{"formula": "Y2Mn2O3S2", "sg": "I4/mmm", "xc": "ML-r²SCAN", "bulk modulus [GPa]": 98}
{"formula": "amorphous Si78B13Ge6Pb3 oxide", "xc": "ML-r²SCAN+rVV10", "remark": "a learned potential made the glass", "density [g/cm³]": 2.41}